# Surrogate-model predictions for possibly hypothetical materials

P4/mbm Nb3B2 (110)/I-42d CdSnAs2 (100) interface, lattice match 2 | ML-r2SCAN+rVV10 with HSE06 band edges (remark: this method failed a lab check) | electron barrier -0.15 eV
P6/mmm ThNi2 (10-11)/Pn-3m Cu2O (110) interface | ML-r2SCAN+rVV10 with HSE06 band edges (remark: this method failed a lab check) | electron barrier 0.54 eV
P4/nmm HfSiS (001)/F-43m GeTi (100) interface | ML-r2SCAN+rVV10 with HSE06 band edges (remark: this method failed a lab check) | electron barrier 0.77 eV
Im-3m W (100)/Pnna GeAsSe (001) interface | ML-r2SCAN+rVV10 with HSE06 band edges (remark: this method failed a lab check) | electron barrier 1.31 eV